Neural-network predictions for real and hypothetical materials.

[ML-r2SCAN+rVV10] Zn3Pt2Ga9 (Immm), (100) surface: γ_surf = 0.9 J/m²
[ML-r²SCAN] FeSi15B8Rh8 (C2), (001) surface: γ_surf = 1.6 J/m²